Surrogate-model predictions

Task: estimate the estimated HSE06 result for the Cd_Hf substitutional defect adjacent to the C-on-O substitution in HfZrO4 (Pc) (an ordered alloy) (remark: shallow levels aren't counted).
Answer: ε(+4/+2) referenced to the valence band edge 2.68 eV

Q: What does surrogate HSE06 give for a single Be interstitial paired with P at a site normally held by Zr at nearest-neighbour distance in monoclinic ZrO2 (remark: shallow levels aren't counted)?
A: The location of ε(-1/-3) above the valence band edge is 4.85 eV.

Task: estimate the ML-predicted HSE06 result for an I_O substitution paired with In replacing a Hf atom in polar orthorhombic HfO2 (remark: shallow levels aren't counted).
Answer: transition level above valence band (+2/0) 1.23 eV

Task: estimate the ML-predicted HSE06 result for Na occupying one C site as a nearest neighbour of the Mg_C substitutional defect in 4H-SiC (remark: shallow levels aren't counted).
Answer: ε(+3/+2) referenced to the valence band edge 0.39 eV

Q: What does ML-estimated HSE06 give for one Cd atom in place of a host Ga atom immediately neighbouring the Si_N substitutional defect in wurtzite GaN (P63mc) (remark: shallow levels aren't counted)?
A: The +2/0 level relative to the VBM is 1.31 eV.

Task: estimate the surrogate HSE06 result for Sn on Ca's site next to Sn on Ca's site in fluorite CaF2 (remark: shallow levels aren't counted).
Answer: transition level for +2/0 relative to the VBM 5.29 eV

Task: estimate the estimated HSE06 result for C on N's site next to Ca on Si's site in β-Si3N4 (remark: shallow levels aren't counted).
Answer: energy of the -1/-2 transition above the valence band top 3.09 eV

Task: estimate the ML-HSE06 result for a complex of Lu replacing a B atom and an extra, interstitial Ni atom in hexagonal BN (remark: shallow levels aren't counted).
Answer: (-1/-2) level measured from the valence band maximum 5.4 eV

Q: What does ML-HSE06 give for Na at an interstitial site paired with an empty Si lattice site at nearest-neighbour distance in diamond cubic Si (remark: shallow levels aren't counted)?
A: The 0/-1 charge-state transition energy above the VBM is 0.69 eV.